| Formula | Symmetry | Method | Average LO phonon energy [meV] |
|---|---|---|---|
| SbCNH2Zn2 | No. 122 | ML-r²SCAN | 39.6 |